| compound | space group | system | theory | remark | result |
|---|---|---|---|---|---|
| Sr4Sb2O | No. 11 | Tl(i) | an ML model of the study of a defect (r2SCAN, against HSE06's band edges, with one trapped carrier's self-interaction removed) | further charges may be stable | E_form (mid-gap Fermi level, growth conditions favoring the defect) 1.36 eV |
| a-Ga24Te73Se3 | - | - | ML-r2SCAN+rVV10 | a learned potential made the glass | Young's modulus 22.8 GPa |